Output of a DFT surrogate for materials that may not exist (not first-principles results)

At the ML-r2SCAN+U level, LiCaCrH6 [P-31c] (at 300 K) shows a median speed (heat carriers) of 3.8 km/s.
According to ML-r2SCAN+rVV10, BaNiS₂ [#63] (at 300 K) has a median speed (heat carriers) of 2.1 km/s.
At the ML-r2SCAN level, Cu₂CdHfTe₂S₂ [#42] (at 300 K) shows a median speed (heat carriers) of 1.6 km/s.
At the ML-r2SCAN+rVV10 level, Fr₄HfTe₄ [#137] (at 300 K) shows a median speed (heat carriers) of 1.00 km/s.
At the ML-r2SCAN level, CaZnB₂O₅ [#5] (at 300 K) shows a median speed (heat carriers) of 3.3 km/s.
According to ML-r2SCAN+U, YAsFe2O6 [R3] (at 300 K) has a median speed (heat carriers) of 3.0 km/s.
At the ML-r2SCAN+rVV10 level, Mg₉Cd₂Ge₂P₂S₁₄ [#12] (at 300 K) shows a median speed (heat carriers) of 2.8 km/s.
According to ML-r2SCAN, K₃TlGa₁₂Se₈O₂₄F₂₄ [#186] (at 300 K) has a median speed (heat carriers) of 1.9 km/s.